Within ML-r2SCAN+rVV10, AlCdGeAs3 in Pc (at T = 300 K) is found to have a median free path of the heat carriers of 240 nm.

Mn2Al3B10 in P6/mmm was studied in ML-r2SCAN, where its ε″ (interband, 1.25 eV) equals 20.2.

Mg3Li4Cl10 in I4/mmm was studied in ML-r2SCAN+rVV10 shifted to the HSE06 gap, where its predicted excess of the optical onset over the energy gap equals 0.248 eV.

Pb3RhAg3La5Ba5 in C2 was studied in ML-r2SCAN, where its ε″ (interband, 1.25 eV) equals 23.0.

Ag2RaS2 in P-3m1 was studied in ML-r2SCAN+rVV10, where its phonon band center equals 119 1/cm.

Within ML-r2SCAN+rVV10, AlPSe3S in P1 (at T = 300 K) is found to have a frequency ω at which the normalized cumulative κL reaches 50% of 41.3 1/cm.

Within ML-r2SCAN, GaNaSiO4 in R3 is found to have a me*[001] of 0.48 m_0.

scandium zirconate in P-1 was studied in ML-r2SCAN, where its bulk/shear modulus ratio equals 2.30.

Within ML-r2SCAN, Nb2NiCuIn2 in I-42d is found to have an atomization energy per atom with SOC of 4.35 eV atom⁻¹.

Within ML-r2SCAN, CaScCuSe3 in Cmcm is found to have an electron-polaron mass m_pol of 1.11 m_0.

Au8Rh14Pd14CuSc21 in Cm was studied in ML-r2SCAN, where its L* value equals 75.5.

Within ML-r2SCAN+rVV10 shifted to the HSE06 gap, Ba2NBr in R-3m is found to have an energy at which direct absorption first reaches 1 per micrometre of 2.27 eV.

Within ML-r2SCAN, InSc2Sb3 in F-43m is found to have a reflectance at 550 nm of 42.8 %.

Mg6PtSr in P4/mmm was studied in ML-r2SCAN, where its cohesive energy Ec equals 2.46 eV atom⁻¹.

Au4PdY5 in Cmmm was studied in ML-r2SCAN, where its DOS at the Fermi level equals 0.555 per eV per atom.

The (100) facet of SnTi3O8 in P-43m (from the bulk band edges) was studied in ML-r2SCAN, where its electron affinity equals 4.93 eV.

Within ML-r2SCAN with HSE06 band edges, a vacant S site in Sc2BaS4 in P21/c (at the allowed chemical potentials that minimize its formation energy) (remark: further charges may be stable) is found to have an energy of formation for net charge +2 with the electron chemical potential at the VBM of -2.59 eV.

Al3BC3 in P63/mmc was studied in ML-r2SCAN, where its index of refraction equals 2.41.

MgBe3O4 in P-6 was studied in ML-r2SCAN, where its maximum longitudinal piezoelectric coefficient e33* equals 0.36 C/m².

Zr3Ga2Cu10PdAu8 in Pmm2 was studied in ML-r2SCAN, where its DOS spin polarization at EF equals 4 %.

Within ML-r2SCAN, Ga4CuPdAl2 in Amm2 is found to have a shear wave velocity of 2.56 km/s.

Within ML-r2SCAN, Sn2MgIOF3 in Ama2 is found to have a DOS effective mass md* of the conduction band of 0.75 m_0.

Within ML-r2SCAN, Rb3Na4F12 in Im-3 is found to have a volumetric mass density of 3.23 g cm⁻³.

Within ML-r2SCAN, SrRhBi in Pnma is found to have a reflectance at the dip minimum of 32.8 %.